At the ML-HSE06 level, Y2TiInN (P4/mmm) shows an estimated bandgap of 0.00 eV. At the ML-r2SCAN with HSE06's shift level, amorphous Ag10Ge15Te75 (remark: a learned potential made the glass; this method failed a lab check) shows an estimated Eg (Tauc) of 0.39 eV. According to ML-r2SCAN+rVV10, Bi2CuInO6 (P2/c, No. 13) has a hole effective mass mp* of 2.51 m₀. At the ML-r2SCAN on a learned potential's paths level, Tl vacancy hopping in TlSbF4 (Pnma, No. 62) (ion charge: 1, path: the easiest) shows an activation energy for migration of 0.44 eV. At the ML-r2SCAN+rVV10 level, cubic TiCoSb(110) deposited on olivine-type Ca2GeO4(010) (remark: this method failed a lab check) shows an interface separation energy of 1.41 J/m2. According to ML-r2SCAN, the MgAlGaO4(11-20) surface (R3m, No. 160) has an ionization potential of 6.20 eV. According to ML-r2SCAN, the GaAu7Al2(114) surface (I4/mmm, No. 139) has an E_surf of 0.86 J/m2. According to ML-r2SCAN, largely disordered Ru3Lu on amorphous SiO2 (remark: a learned potential made the glass; this method failed a lab check) has an eWF of 3.82 eV.